# Learned estimates of DFT results (not calculations)

Within ML-r2SCAN meta-GGA, orthorhombic Ba₂Co₁₂SiGePd₂₁ (Amm2) is found to have a σ_abs/V for a small spherical nanoparticle in water at λ = 400–700 nm of 15.9 μm²/μm³. orthorhombic AgSc₃Ca₃Li₂Se₉ (Aea2) was studied in ML-r2SCAN meta-GGA, where its electron density-of-states effective mass equals 1.21 m_0. P6322 Ni3N(0001) on P-3m1 PdTe2(0001), fit 2 was studied in ML-r2SCAN+rVV10, where its V_CPD equals 0.43 eV. Within ML-DD-RSH-CAM, a Si-for-Ga substitution in rhombohedral GaCdPS (R3m) (remark: further charges may be stable) is found to have a (+1/0) thermodynamic transition level below the conduction band edge of 0.03 eV. orthorhombic YSc₃ (Imm2) was studied in ML-r2SCAN meta-GGA, where its stiffness matrix element C12 equals 27 GPa. Within ML-r2SCAN+rVV10, tetragonal Bi₃Te₅Pt₄ (I4̄m2) is found to have a vF,rms of 5.43 ×10⁵ m/s. Within ML-r2SCAN+rVV10 with HSE06 band edges, S on Te's site in In2Te2S (R-3m) (in the growth that favours it most) (remark: further charges may be stable) is found to have a ΔEf(q = 0) with the Fermi energy at the VBM of 0.13 eV. monoclinic Al₃₅VAs₁₈P₁₈ (Pm) was studied in ML-r2SCAN meta-GGA, where its valence-band density-of-states effective mass equals 2.46 m_0. orthorhombic Zn₃Ba₂Ge (Fmmm) was studied in ML-r2SCAN meta-GGA, where its Pugh's ratio B/G equals 1.80. Bi2Sb2O7 (I-4) was studied in ML-r2SCAN+U, where its hole effective mass in the ab plane equals 2.68 m_0. orthorhombic Cu₃FeZr₅Hf (Cmmm) was studied in ML-r2SCAN meta-GGA, where its vF,rms equals 2.73 ×10⁵ m/s. cubic SnAuRhNi (F4̄3m) was studied in ML-r2SCAN meta-GGA, where its imaginary part of the interband dielectric function at 5 eV equals 8.21.